Estimates for ideal, clean interfaces

1. C40 TaGe2(0001)/fcc Au(111): ML-predicted r2SCAN+rVV10 work of separation (WoS) 2.46 J/m2
2. rhombohedral NiTiO3(0001)/antifluorite Na2Te(111): ML-predicted r2SCAN+rVV10 work of separation (WoS) 1.51 J/m2
3. zircon-type YVO4(100)/monoclinic NdCuS2(001): ML-predicted r2SCAN+rVV10 work of separation (WoS) 0.81 J/m2
4. tetragonal YB4(100)/cubic Fe(110): ML-predicted r2SCAN+rVV10 work of separation (WoS) 2.64 J/m2